A machine-learned model estimated all of the following values to approximate the stated functional; they are not calculations or measurements. Some random noise has been added.

Turning to the Fe_i defect at the buried interface of AgZn (relaxed from COD 9008800)-covered Si(111) (remark: an idealized interface), the ML-estimated r2SCAN interface segregation energy (referenced to the dopant inside the semiconductor, negative if the best interface site attracts it) amounts to -1.47 eV.
In ML-estimated r2SCAN, the dopant segregation energy (positive if the dopant prefers the semiconductor interior to every interface site) associated with Al on the Si sublattice at the boundary between SiGe(001) and a film of amorphous Ti0.8Si0.2O2 (remark: an idealized interface; a learned potential made the glass) is about -0.8 eV.
For the S interstitial in the interfacial region of NbSi2/Ge(110) (remark: an idealized interface), ML-estimated r2SCAN gives the dopant segregation energy (best interface site relative to the semiconductor interior, negative if the interface is preferred) as -4.0 eV.
The segregation energy (best interface site versus semiconductor bulk, negative values favour pile-up) obtained with ML-estimated r2SCAN for Al substituting for Si at the Si(110) face beneath a layer of TiAl (remark: an idealized interface) is -1.18 eV.
If ML-estimated r2SCAN is used for a single Ni interstitial placed at the LaSi2-on-SiGe(001) interface (remark: an idealized interface), the resulting bulk-to-interface transfer energy (dopant energy at the best interface site minus that in the semiconductor) is -1.5 eV.
Our ML-estimated r2SCAN estimate of the segregation energy (dopant energy at the best interface site minus that inside the semiconductor) for In on the Si sublattice at the interface of Si(001) with an overlayer of ScNiGa2 (remark: an idealized interface) is about -1.8 eV.
This section concerns one P atom in place of a host Ge atom at the interface that Ge(110) forms with Hf5Si3 (remark: an idealized interface), whose segregation energy (minimum dopant energy over interface sites minus its energy within the semiconductor) in ML-estimated r2SCAN is -2.25 eV.
For an extra F atom between lattice sites at the interface that Ge(111) forms with Lu3Si5 (remark: an idealized interface), we find the ML-estimated r2SCAN segregation energy (final minus initial energy as the dopant leaves the semiconductor interior for the best interface site) to be about -2.6 eV.
When an interstitial Nb atom at the interface of Ge(001) with an overlayer of Cd (remark: an idealized interface) is treated with ML-estimated r2SCAN, the segregation energy per dopant atom is -1.7 eV.
We consider Ni3Ge on Si(110) with an interstitial Zr atom at the interface (remark: an idealized interface), for which the ML-estimated r2SCAN interface segregation energy is -3.5 eV.
This section concerns GdSi on Si(110) with S at an interstitial site at the interface (remark: an idealized interface), whose segregation energy per atom (most stable interface position minus a position inside the semiconductor) in ML-estimated r2SCAN is -4.91 eV.
ML-estimated r2SCAN | Ga occupying one Ge site at the junction of TaGe2 and Ge(111) (remark: an idealized interface) | segregation energy (minimum dopant energy over interface sites minus its energy within the semiconductor) | -0.8 eV
